Properties predicted by machine learning for materials that may not exist (not simulated directly):

crystal	symmetry	system	functional	remark	result
Zn2OS	I-42d	N atom occupying an O lattice site, in the growth regime where the defect forms most readily	ML-r2SCAN with HSE06 band edges	further charges may be stable	defect formation energy E^f for a mid-gap Fermi level 1.89 eV
Cs4TiO4	P-1	-	ML-HSE06 hybrid DFT	-	estimated E_gap 4.27 eV
CdLi2GeSe4	I-42m	-	ML-r2SCAN+rVV10	-	bulk modulus B_0 38.1 GPa
C8H20S2Si2	P-1	calculated at 300 K	ML-r2SCAN+rVV10	-	phonon thermal conductivity of the isotopically pure crystal 1.61 W m⁻¹ K⁻¹
Al3CuTi12	P4/mmm	-	ML-r2SCAN meta-GGA	-	estimated E_gap 0.00 eV
Ir in Al at 750 K	-	-	ML-r2SCAN meta-GGA	-	Gibbs free energy of grain boundary segregation -0.62 eV
AlTm2Sr2Te2	Cmcm	-	ML-HSE06 hybrid DFT	4f levels left out	estimated E_gap 0.00 eV
tellurium(VI) oxide	P21	-	ML-r2SCAN meta-GGA	-	electronic part of the relative permittivity (ε_el) 4.28
CdSe(0001)–Ni3Ge interface	-	-	ML-r2SCAN with HSE06 band edges	this method failed a lab check	Φ_Bn -0.14 eV
SnMgPN	I-42d	N vacancy defect	ML-HSE06 hybrid DFT	further charges may be stable	charge-state transition level (+/0) referenced to the VBM 1.58 eV
Zn4P6N12Te	I-43m	(321) surface	ML-r2SCAN meta-GGA	-	surface energy 2.06 J/m²
SnSr4N4	P21/c	Li atom occupying a Sr lattice site	ML-r2SCAN with HSE06 band edges	further charges may be stable	charge-state transition level (0/-) referenced to the VBM 0.58 eV
AlN(000-1)–PdBi2 interface	-	-	ML-r2SCAN with HSE06 band edges	this method failed a lab check	Φ_Bn 3.45 eV
Y2Na6Si3Sb2P6O30	P-1	-	ML-HSE06 hybrid DFT	-	estimated E_gap 5.56 eV
Pd6V2Nb	C2/m	(100) surface plane	an ML model of the study of adsorption in HSE06+D4 (starting from r2SCAN's structures)	-	adsorption energy of sulfur from HSE06 with the D4 dispersion correction -2.56 eV
CdTe(001)–Ni3Si interface	-	-	ML-r2SCAN meta-GGA	-	areal energy density of the interface 1.32 J/m²
PtAl2 on AlN(0001)	-	-	ML-r2SCAN meta-GGA	-	areal energy density of the interface 2.09 J/m²
ScErS3	Pnma	(001) surface plane	an ML model of the study of adsorption in HSE06+D4 (starting from r2SCAN's structures)	-	adsorption energy of sulfur from HSE06 with the D4 dispersion correction -0.05 eV
BiSb15Br48	Cm	(31-1) surface	ML-r2SCAN+rVV10	-	surface energy 0.17 J/m²
Sr3ZrO5	Pmc21	(110) surface, from the bulk band edges	ML-r2SCAN meta-GGA	-	ionisation energy 4.29 eV
NiCo4O5	C2/m	-	ML-r2SCAN+U+rVV10	-	ΔH_f -1.20 eV per atom
AlCu2Zr3N	I-4m2	-	ML-r2SCAN meta-GGA	-	ΔH_f -0.79 eV per atom
amorphous La0.8Sm0.2O1.09N0.27 on InAs	-	-	ML-r2SCAN with hybrid band edges	a learned potential made the glass; this method failed a lab check; 4f levels left out	conduction-edge offset (La0.8Sm0.2O1.09N0.27 minus InAs) 2.40 eV
Sb34As31Se25Si10 glass	-	-	ML-r2SCAN with HSE06's shift	a learned potential made the glass; this method failed a lab check	estimated Tauc optical gap 0.63 eV